Approximate values: calculated results with some random noise added.

Going by approximate r2SCAN, the upper bound on the migration barrier (in all three dimensions) for Ni_i migration in rhombohedral lithium metatantalate (doubly positive, unpaired electrons: 2) should be 2.01 eV.
As for Si_i migration in rhombohedral yttrium oxide fluoride (net charge +4) (remark: In r2SCAN a form with the displaced host atom further from the guest, or the host further rearranged, lies up to 0.3 eV below the lowest compact form; In r2SCAN the search met a form with two or more host atoms on other elements' sites, 2.6 eV under the path's top; The r2SCAN search in 96 sites also met a path whose top is at only about 1.6 eV; The lowest form's or the saddle's largest moves, in the smaller cell and then in HSE06, add up to over 0.8 Å, so HSE06's value is less sure), the upper bound on the migration barrier (in all three dimensions) with approximate r2SCAN comes out at 4.66 eV.
Evaluating the upper bound on the migration barrier (in all three dimensions) for Ti migration by the interstitial mechanism in BeO (P63mc, wurtzite, charge +4) (remark: In r2SCAN another form that isn't compact lies up to 0.1 eV below the one that the barrier counts from) with approximate r2SCAN gives 2.4 eV.
In the approximate r2SCAN description of N_i migration in rutile stannic oxide (singly positive, unpaired electrons: 2) (remark: If the spin changes on the way, to 0 unpaired electrons, the barrier in r2SCAN could be as low as 1.06 eV; If the spin changes on the way, to 0 unpaired electrons, the barrier in HSE06 could be as low as 1.03 eV), the upper bound on the migration barrier (in all three dimensions) is 2.0 eV.
When Ar_i migration in θ-aluminium oxide (net charge 0) is treated with approximate r2SCAN, the upper bound on the migration barrier (within the (1 0 0) plane) is 3.2 eV.
Within the approximate r2SCAN approximation, the upper bound on the migration barrier (in all three dimensions) for Al_i migration in monoclinic hafnium dioxide (triply positive) takes the value 2.8 eV.
For H migration by the interstitial mechanism in Al2O3 (C2/m, θ-phase, charge +1), we find the approximate r2SCAN upper bound on the migration barrier (within the (2 0 -1) plane) to be about 1.27 eV.
With approximate r2SCAN, the upper bound on the migration barrier (in all three dimensions) for He_i migration in rhombohedral yttrium oxide fluoride (net charge 0) is about 2.5 eV.
Note that the approximate r2SCAN upper bound on the migration barrier (within the (1 0 0) plane) for Ge migration by the interstitial mechanism in Ga2O3 (C2/m, β-phase, charge +2) is 2.0 eV.
Modelling migration of the F_O–V_O pair in rutile germanium oxide (triply positive) (remark: The guest and the vacancy have formal charges of one sign, so they may repel, and be kept together only by the definition) with approximate r2SCAN, one finds that the upper bound on the migration barrier (in all three dimensions) is about 1.83 eV.
Within approximate r2SCAN, the upper bound on the migration barrier (in all three dimensions) for migration of the Al_Ti–V_Ti pair in hcp titanium comes to 1.4 eV.
Based on approximate r2SCAN, the upper bound on the migration barrier (within the (1 1 0) plane) for migration of the In_Ge–V_Ge pair in rutile germanium oxide (net charge -5) (remark: The guest and the vacancy have formal charges of one sign, so they may repel, and be kept together only by the definition) is estimated at 3.2 eV.
Modelling migration of the Zr_Hf–V_Hf pair in monoclinic hafnium dioxide (net charge -4) with approximate r2SCAN, one finds that the upper bound on the migration barrier (in all three dimensions) is about 3.93 eV.
Our approximate r2SCAN estimate of the upper bound on the migration barrier (in all three dimensions) for Mo migration by the interstitial mechanism in GeO2 (P42/mnm, rutile, charge +2, unpaired electrons: 2) is about 2.3 eV.
In the approximate r2SCAN description of Pt_i migration in orthorhombic yttrium trifluoride (doubly positive), the upper bound on the migration barrier (in all three dimensions) is 2.1 eV.
According to approximate r2SCAN, the upper bound on the migration barrier (in all three dimensions) for Ru_i migration in wurtzite zinc(II) oxide (doubly positive) (remark: At the highest saddle the closed shell isn't the lowest electronic state; If the spin changes on the way, to 4 unpaired electrons, the barrier in r2SCAN in the smaller cell could be as low as 1.13 eV; If the spin changes on the way, to 2 unpaired electrons, the barrier in r2SCAN could be as low as 1.01 eV; If the spin changes on the way, to 2 unpaired electrons, the barrier in HSE06 could be as low as 1.35 eV) equals 2.07 eV.
